formula, symmetry, case, method, lattice heat diffusivity [mm²/s]
Cr₂MgO₆Ti, R3, 300 K, ML-r2SCAN+U, 6.3
Ge₂O₉Sr₃Ti, P3̄m1, 300 K, ML-r2SCAN+U, 2.74